Machine-learning estimates for real and hypothetical materials:

According to ML-r2SCAN+rVV10, Bi2Te3 (R-3m) has an energy separation between the two lowest conduction bands of 0.3 eV.